Estimates, from a fitted model

# ML-estimated Debye temperature [K]; ML-estimated heat conductivity [W/(m K)]; ML-estimated enthalpy of formation [eV/atom]; ML-estimated volume per atom [Å³]
GePdY is 302 13.3 -1.0 19.1
PrNb2Si2 is 386 18.0 -0.69 19.0
Cd2Si2O7 (Fd-3m) is 572 4.08 -2.3 9.9
Gd3Bi5Te12 is 166 0.94 -0.69 33
CeFePO0.74F0.26 is 360 3.03 -2.1 16.1
Hf0.85Ta0.15 is 202 17.8 -0.02 22
VAu is 283 23.3 -0.07 15.2
Zr3P2Te (P63/mmc) is 382 16.2 -1.5 20